Gd2MnAl3 (#166) by ML-r²SCAN => sunlight absorbed by an opaque piece 42.2 %
LuIn3 (#221) by ML-r²SCAN => sunlight absorbed by an opaque piece 27.0 %
TiV3Pd4 (#123) by ML-r²SCAN => sunlight absorbed by an opaque piece 37.5 %
Ca4Zn18Si6Pt15 (#11) by ML-r²SCAN => sunlight absorbed by an opaque piece 38.8 %
hafnium diphosphide (#69) by ML-r²SCAN => sunlight absorbed by an opaque piece 53.1 %
La9Mg4Sc3O4 (#176) by ML-r²SCAN => sunlight absorbed by an opaque piece 39.5 %
Y4Ta6Tc3Pd6Pb4 (#166) by ML-r²SCAN => sunlight absorbed by an opaque piece 45.5 %
MoAu3 (Immm) by ML-r²SCAN => sunlight absorbed by an opaque piece 37.9 %
Ca5Sn9 (R-3m) by ML-r²SCAN => sunlight absorbed by an opaque piece 33.0 %
Sr3Ni2As4 (#12) by ML-r²SCAN => sunlight absorbed by an opaque piece 57.5 %
YPtZn (#62) by ML-r²SCAN => sunlight absorbed by an opaque piece 39.4 %
ScAlTe3Cl (P-3m1) by ML-r²SCAN => sunlight absorbed by an opaque piece 71.1 %